Machine-learning estimates (not calculations):

## W<sub>5</sub>Si<sub>3</sub> on top of InAlAs<sub>2</sub> (110)
ML-r2SCAN with HSE06 band edges results
remark: this method failed a lab check
n-type barrier height: 0.5 eV

## ZrRu<sub>2</sub> on top of O-terminated diamond (111)
ML-r2SCAN with HSE06 band edges results
remark: this method failed a lab check
n-type barrier height: 3.9 eV